Learned estimates of DFT results for possibly hypothetical materials (not calculations).

When Ir3Sn on amorphous HfSiO4 is calculated with ML-r2SCAN (remark: a learned potential made the glass), the unrelaxed work of separation is 0.47 J/m².

We ran ML-r2SCAN on FeZn on a-ZrO2, interfacial oxygen 7 nm⁻² (remark: a learned potential made the glass) and found that its unrelaxed work of separation is 2.91 J/m².

When Sb3Au on a-ZrO2 is calculated with ML-r2SCAN (remark: a learned potential made the glass), the unrelaxed work of separation is 0.34 J/m².

We ran ML-r2SCAN on Au3Pb on a-SiO2 (remark: a learned potential made the glass) and found that its unrelaxed work of separation is 0.08 J/m².

When Al3Si on a-ZrO2 is calculated with ML-r2SCAN (remark: a learned potential made the glass), the unrelaxed work of separation is 2.27 J/m².

When Ti3Si on a-Al2O3 is calculated with ML-r2SCAN (remark: a learned potential made the glass), the unrelaxed work of separation is 2.84 J/m².

We ran ML-r2SCAN on crystalline Hf3WNi4 on a-ZrO2 (remark: a learned potential made the glass) and found that its unrelaxed work of separation is 3.91 J/m².

When crystalline HfAlN2 on a-SiO2 is calculated with ML-r2SCAN (remark: a learned potential made the glass), the unrelaxed work of separation is 2.03 J/m².

We ran ML-r2SCAN on crystalline Ta3ZrN4 on a-Al2O3, interfacial oxygen 2 nm⁻² (remark: a learned potential made the glass) and found that its unrelaxed work of separation is 1.72 J/m².

When Mo3Ag on a-ZrO2 is calculated with ML-r2SCAN (remark: a learned potential made the glass), the unrelaxed work of separation is 1.47 J/m².

When Y3Ba on a-SiO2 is calculated with ML-r2SCAN (remark: a learned potential made the glass), the unrelaxed work of separation is 3.05 J/m².

When Ir3Ca on a-SiO2 is calculated with ML-r2SCAN (remark: a learned potential made the glass), the unrelaxed work of separation is 1.50 J/m².

We ran ML-r2SCAN on RuW on a-HfSiO4, interfacial oxygen 7 nm⁻² (remark: a learned potential made the glass) and found that its unrelaxed work of separation is 1.22 J/m².

We ran ML-r2SCAN on largely disordered PbNi on a-Al2O3 (remark: a learned potential made the glass) and found that its unrelaxed work of separation is 0.33 J/m².

When largely disordered PdTi on a-Al2O3, interfacial oxygen 7 nm⁻² is calculated with ML-r2SCAN (remark: a learned potential made the glass), the unrelaxed work of separation is 3.30 J/m².

When crystalline Nb3TaN4 on a-HfO2, interfacial oxygen 7 nm⁻² is calculated with ML-r2SCAN (remark: a learned potential made the glass), the unrelaxed work of separation is 4.19 J/m².